Surrogate-model predictions

indium phosphide, Be_In–Ti_In center / ML-predicted HSE06 / E_bind (energy released on pairing) for EF at the VBM: 0.26 eV
CaF2 (Fm-3m), Te on F's site next to W on Ca's site / estimated HSE06 / E_bind (energy released on pairing) for Te_F^1- + W_Ca^1- ⇌ (Te_F-W_Ca)^2-: 0.96 eV
monoclinic hafnia, N_i–Ni_i center / surrogate HSE06 / E_bind (energy released on pairing) for EF at midgap: 0.97 eV
rutile TiO2 (P42/mnm), C on O's site next to interstitial Cu / ML-predicted HSE06 / E_bind (energy released on pairing) for neutral defects: 1.35 eV
beta-gallium(III) oxide, N_O–Sn_Ga center / ML-HSE06 / E_bind (energy released on pairing) for N_O^1- + Sn_Ga^1+ ⇌ (N_O-Sn_Ga)^0: 0.77 eV
aluminum nitride, Ca_Al–In_Al center / ML-predicted HSE06 / E_bind (energy released on pairing) for neutral defects: -0.05 eV
4H-SiC (P63mc), P on C's site next to interstitial Ni / estimated HSE06 / E_bind (energy released on pairing) for neutral defects: 0.84 eV
rutile germania (P42/mnm, No. 136), Cu_Ge–N_O center / estimated HSE06 / E_bind (energy released on pairing) for Cu_Ge^0 + N_O^2+ ⇌ (Cu_Ge-N_O)^2+: 4.05 eV
low quartz (silica), Ca_Si–Zr_Si center / ML-estimated HSE06 / E_bind (energy released on pairing) for Ca_Si^2- + Zr_Si^0 ⇌ (Ca_Si-Zr_Si)^2-: 0 eV
sphalerite (ZnS), boron atom occupying a zinc lattice site adjacent to an interstitial hydrogen atom / ML-estimated HSE06 / E_bind (energy released on pairing) for B_Zn^1+ + H_i^1+ ⇌ (B_Zn-H_i)^2+: 0.17 eV
wurtzite ZnO (P63mc), Br on O's site next to interstitial N / estimated HSE06 / E_bind (energy released on pairing) for Br_O^1+ + N_i^1- ⇌ (Br_O-N_i)^0: 0.51 eV
silicon, Ag_Si–As_Si center / ML-predicted HSE06 / E_bind (energy released on pairing) for EF at the VBM: 0.43 eV